Output of a DFT surrogate (not calculations):

[ML-r2SCAN+rVV10 and r2SCAN] Sr2SnSe2S2 (Ama2): highest electromechanical coupling k² in the thickness-shear mode = 11.3 %